ML estimates.

Q: What does ML-r2SCAN meta-GGA give for Zn7SnAu3 (space group P2_1/m)?
A: The phonon free energy Fph(200 K) is -15.5 meV/atom.

Task: estimate the ML-r2SCAN meta-GGA result for Li4MgZn2S5 (space group P-4m2).
Answer: phonon free energy Fph(200 K) 34.4 meV/atom

Task: estimate the ML-r2SCAN meta-GGA result for Na2GeP2O7 (space group Imma).
Answer: phonon free energy Fph(200 K) 69.8 meV/atom

Task: estimate the ML-r2SCAN meta-GGA result for VLaO4 (space group C2/c).
Answer: phonon free energy Fph(200 K) 55.7 meV/atom

Task: estimate the ML-r2SCAN+U result for Cr2Ni3Bi2O12 (space group P213).
Answer: phonon free energy Fph(200 K) 55.3 meV/atom

Q: What does ML-r2SCAN meta-GGA give for NiCu2V (space group R-3m)?
A: The phonon free energy Fph(200 K) is 17.6 meV/atom.

Task: estimate the ML-r2SCAN meta-GGA result for InAg2BTe4 (space group I-4).
Answer: phonon free energy Fph(200 K) -9.1 meV/atom

Q: What does ML-r2SCAN meta-GGA give for GaEr3S6 (space group I4_1/a)?
A: The phonon free energy Fph(200 K) is 15.4 meV/atom.